1. CrP$_{2}$–Si(111) interface, with interfacial Au: ML-r2SCAN with HSE06 band edges (remark: this method failed a lab check) n-type SBH 0.6 eV
2. ScCu2Ga on β-Ga2O3(-201): ML-r2SCAN with HSE06 band edges (remark: this method failed a lab check) n-type SBH -0.3 eV
3. Ta–SiGe(110) interface: ML-r2SCAN with HSE06 band edges (remark: this method failed a lab check) n-type SBH 0.6 eV
4. Rh$_{2}$Si–GaN(10$\bar{1}$0) interface: ML-r2SCAN with HSE06 band edges (remark: this method failed a lab check) n-type SBH 1.2 eV
5. YCu$_{2}$–O-terminated diamond(111) interface: ML-r2SCAN with HSE06 band edges (remark: this method failed a lab check) n-type SBH 4.4 eV
6. NbCrN–ZnSe(001) interface: ML-r2SCAN with HSE06 band edges (remark: this method failed a lab check) n-type SBH 1.0 eV
7. TaRu–O-terminated diamond(100) interface: ML-r2SCAN with HSE06 band edges (remark: this method failed a lab check) n-type SBH 3.1 eV
8. Ni–BP(110) interface: ML-r2SCAN with HSE06 band edges (remark: this method failed a lab check) n-type SBH 1.3 eV
9. IrO2 on InGaAs2(001): ML-r2SCAN with HSE06 band edges (remark: this method failed a lab check) n-type SBH 0.2 eV
10. LaZn4 on 6H-SiC(0001): ML-r2SCAN with HSE06 band edges (remark: this method failed a lab check) n-type SBH 0.9 eV
11. Ti5Sn3 on 4H-SiC(0001): ML-r2SCAN with HSE06 band edges (remark: this method failed a lab check) n-type SBH 0.9 eV
12. Hf$_{2}$Pd–InGaAs$_{2}$(001) interface: ML-r2SCAN with HSE06 band edges (remark: this method failed a lab check) n-type SBH -0.2 eV
13. Zr$_{2}$Rh–Si(111) interface, with interfacial B: ML-r2SCAN with HSE06 band edges (remark: this method failed a lab check) n-type SBH 0.4 eV
14. AuIn2 on Ge(001): ML-r2SCAN with HSE06 band edges (remark: this method failed a lab check) n-type SBH 0.7 eV
15. YB$_{2}$–AlGaN$_{2}$(0001) interface: ML-r2SCAN with HSE06 band edges (remark: this method failed a lab check) n-type SBH 1.1 eV
16. HfH2 on c-BN(001): ML-r2SCAN with HSE06 band edges (remark: this method failed a lab check) n-type SBH 3.1 eV
17. LaPt$_{2}$–ZnSe(110) interface: ML-r2SCAN with HSE06 band edges (remark: this method failed a lab check) n-type SBH 0.7 eV
18. Mg5Ga2 on AlN(10-10): ML-r2SCAN with HSE06 band edges (remark: this method failed a lab check) n-type SBH 2.6 eV
19. ScP–6H-SiC(0001) interface: ML-r2SCAN with HSE06 band edges (remark: this method failed a lab check) n-type SBH 1.2 eV
20. LaRh$_{3}$–F-terminated diamond(100) interface: ML-r2SCAN with HSE06 band edges (remark: this method failed a lab check) n-type SBH 0.5 eV
21. ReB$_{2}$–O-terminated diamond(111) interface: ML-r2SCAN with HSE06 band edges (remark: this method failed a lab check) n-type SBH 3.0 eV
22. Gd on AlGaN2(0001): ML-r2SCAN with HSE06 band edges (remark: this method failed a lab check; 4f levels left out) n-type SBH 0.9 eV
23. WB–Ga$_{2}$AsP(001) interface: ML-r2SCAN with HSE06 band edges (remark: this method failed a lab check) n-type SBH 1.1 eV
24. Ni2In on SiGe(001): ML-r2SCAN with HSE06 band edges (remark: this method failed a lab check) n-type SBH 0.7 eV
25. CaSi$_{2}$–AlGaN$_{2}$(10$\bar{1}$0) interface: ML-r2SCAN with HSE06 band edges (remark: this method failed a lab check) n-type SBH 1.5 eV
26. LaS on H-terminated diamond(001): ML-r2SCAN with HSE06 band edges (remark: this method failed a lab check) n-type SBH 3.9 eV
27. NiAs$_{2}$–ZnO(10$\bar{1}$0) interface: ML-r2SCAN with HSE06 band edges (remark: this method failed a lab check) n-type SBH 0.2 eV
28. Ag$_{3}$In–ZnO(10$\bar{1}$0) interface: ML-r2SCAN with HSE06 band edges (remark: this method failed a lab check) n-type SBH 0.1 eV
29. Pt$_{3}$Te$_{4}$–Si(100) interface: ML-r2SCAN with HSE06 band edges (remark: this method failed a lab check) n-type SBH 0.7 eV
30. WN–AlN(000$\bar{1}$) interface: ML-r2SCAN with HSE06 band edges (remark: this method failed a lab check) n-type SBH 2.8 eV
31. TiCu on O-terminated diamond(001): ML-r2SCAN with HSE06 band edges (remark: this method failed a lab check) n-type SBH 2.9 eV
32. TaRh$_{3}$–α-Ga$_{2}$O$_{3}$(11$\bar{2}$0) interface: ML-r2SCAN with HSE06 band edges (remark: this method failed a lab check) n-type SBH 0.8 eV